Values estimated by a neural network for known or invented materials (not calculations).

Within ML-r2SCAN+rVV10, orthorhombic Cs2TiP2 [Ibam] (temp. 300 K) is found to have a kL (no isotope scattering) of 1.67 W/(m K).
Within ML-r2SCAN+rVV10, a bcc W(111)/perovskite YScO3(100) stack (remark: this method failed a lab check) is found to have an interface separation energy of 2.22 J/m².
A calcium substitutional on scandium in orthorhombic ScAlN2 [Pmc21] (in the growth limit that most favours this defect) was studied in ML-r2SCAN with HSE06 band edges (remark: further charges may be stable), where its defect formation energy at mid-gap equals 0.83 eV.
Within ML-r2SCAN+rVV10, melt-quenched amorphous Te0.8W0.2O2.2 (remark: a learned potential made the glass) is found to have a mass density of 5.87 g/cc.